Estimates, from a fitted model

Columns: ML-estimated elastic modulus E [GPa]; ML-estimated formation enthalpy [eV per atom]; ML-estimated point of fusion [kelvin]
MnCoN | 230 -0.30 1464
Ta3Tm6Ho2LaO21 | 215 -3.72 2414
ScMn2B2 | 276 -0.59 1877
Ta0.75Mn2.25 | 239 -0.12 1820
Im-3m Ti0.885Cr0.112O0.0015N0.0003 | 96 0.00 1596
Ni0.36Cu0.64 | 163 0.00 1293
Hf0.14Ti0.86 | 120 -0.03 1793
Ca0.3Zr0.7 | 63 0.00 1332
CoSb2Te6 | 45.6 -0.13 848
TbO6 (Pm-3m, no. 221) | 38.3 -1.11 645
Ti0.13Ta0.87C | 529 -0.77 3733
PNbCr2O8 | 200 -2.56 1867
Sc3Zr | 82 -0.13 1670
AlB2Ni2 | 254 -0.37 1492
TaCaOs0.98Ru0.02Al | 163 -0.28 1812
Nb0.07V0.93C | 463 -0.56 2989